| compound | symmetry | system | functional | remark | result |
|---|---|---|---|---|---|
| Cs$_{2}$NdTe$_{4}$Y | P2/m, monoclinic | - | ML-r2SCAN+rVV10 | without LO-TO splitting | highest phonon wavenumber at q = 0 (without LO–TO splitting) 164 cm-1 |
| ErS/CdTe(001) interface | - | - | ML-r2SCAN with HSE06 band edges | this method failed a lab check; 4f levels left out | electron Schottky barrier 0.30 eV |
| AgCaCl$_{4}$Cu | Imma, orthorhombic | - | ML-r2SCAN+rVV10 | - | m$_{h}$* 5.9 m0 |
| CMgN$_{2}$W$_{2}$ | R$\bar{3}$m, rhombohedral | - | ML-r2SCAN | - | bulk elastic modulus 311 GPa |
| CuNaSSe$_{2}$Y | Cmcm, orthorhombic | - | ML-r2SCAN | without LO-TO splitting | highest phonon wavenumber at q = 0 (without LO–TO splitting) 296 cm-1 |
| Cu$_{2}$NSr$_{6}$ | P2$_{1}$/c, monoclinic | - | ML-r2SCAN | - | estimated energy band gap 0.00 eV |
| Cs$_{2}$S$_{3}$Ti | Cmcm, orthorhombic | (111) face, from the bulk band edges | ML-r2SCAN | - | ionization energy 4.47 eV |
| Sr2Zn2O2SeS | P3m1 | Fe on Zn's site | ML-r2SCAN with HSE06 band edges | further charges may be stable | (+/0) donor level above the valence band 1.17 eV |
| film of NbAs(101) [I4$_{1}$md] on CuAl(001) [C2/m] | - | - | ML-r2SCAN+rVV10 | this method failed a lab check | ideal work of separation 2.64 J m⁻² |
| YAl2Mn2 | Cmcm | - | ML-r2SCAN | - | Drude plasma frequency 2.48 eV |
| La$_{6}$Mn$_{3}$O$_{2}$ | I4/mmm, tetragonal | (001) face | ML-r2SCAN | - | WF 2.49 eV |
| AuK$_{3}$O$_{2}$ | P4$_{1}$2$_{1}$2, tetragonal | - | ML-HSE06 | - | ion-clamped dielectric constant 3.07 |